crystal, space group, system, theory, surface energy [J/m2]
Sc3WO7, C222_1, (170) surface plane, ML-r2SCAN, 0.96